crystal; symmetry; system; method; remark; result
CaCu2S2; P-3m1; point defect Ru_Cu, at the chemical potential limit most favorable to the defect; ML-r2SCAN with HSE06 band edges; further charges may be stable; defect formation energy at mid-gap 2.7 eV
Mn2TeS; Cm; interstitial Te, in the growth that favours it most; ML-r2SCAN+rVV10 with HSE06 band edges; further charges may be stable; defect formation energy at mid-gap 1.7 eV
Cu2ZnSnSeS3; P1; point defect Al_Sn, at the chemical potential limit most favorable to the defect; ML-r2SCAN with HSE06 band edges; further charges may be stable; defect formation energy at mid-gap 0.4 eV
KAuF4; I4/mcm; point defect V_F, at the chemical potential limit most favorable to the defect; ML-r2SCAN with HSE06 band edges; further charges may be stable; defect formation energy at mid-gap 1.1 eV
Zn2TeS; Cm; Nd on Zn's site, in the growth that favours it most; ML-r2SCAN with HSE06 band edges; further charges may be stable; defect formation energy at mid-gap 1.5 eV
Ba2Hf2Si3O12; P212121; interstitial Co; an ML model of the study of a defect (r2SCAN, against HSE06's band edges); further charges may be stable; defect formation energy E_f (EF at midgap, most favorable chemical potentials) 2.3 eV
SrTe3S6; Imm2; point defect V_S, at the chemical potential limit most favorable to the defect; ML-r2SCAN+rVV10 with HSE06 band edges; further charges may be stable; defect formation energy at mid-gap 0.5 eV
ordered SrZr0.75Hf0.25O3; P-1; point defect V_O, at the chemical potential limit most favorable to the defect; ML-r2SCAN with HSE06 band edges; further charges may be stable; defect formation energy at mid-gap -1.5 eV
Mg3ZnO4; Cm; Au on Mg's site, in the growth that favours it most; ML-r2SCAN with HSE06 band edges; further charges may be stable; defect formation energy at mid-gap 2.5 eV
Sr3SnSe4; I-43m; point defect I_Se; an ML model of the study of a defect (r2SCAN, against HSE06's band edges, with one trapped carrier's self-interaction removed); further charges may be stable; defect formation energy E_f (EF at midgap, most favorable chemical potentials) 0.7 eV
Ta2O5; C2/c; point defect Co_Ta, at the chemical potential limit most favorable to the defect; ML-r2SCAN with HSE06 band edges; further charges may be stable; defect formation energy at mid-gap 1.9 eV
LuN; Fm-3m; Mg on Lu's site, in the growth that favours it most; ML-r2SCAN with HSE06 band edges; further charges may be stable; defect formation energy at mid-gap 0.9 eV
In6WO12; R-3; Rh on In's site, in the growth that favours it most; ML-r2SCAN with HSE06 band edges; further charges may be stable; defect formation energy at mid-gap 0.5 eV
ScNaTe2; Cm; point defect F_i; an ML model of the study of a defect (r2SCAN+rVV10, against HSE06's band edges); further charges may be stable; defect formation energy E_f (EF at midgap, most favorable chemical potentials) 1.2 eV
AlGeTe; Cmme; point defect Ir_Ge, at the chemical potential limit most favorable to the defect; ML-r2SCAN with HSE06 band edges; further charges may be stable; defect formation energy at mid-gap 2.5 eV
SnS2; P63mc; Nb on Sn's site, in the growth that favours it most; ML-r2SCAN+rVV10 with HSE06 band edges; further charges may be stable; defect formation energy at mid-gap 0.8 eV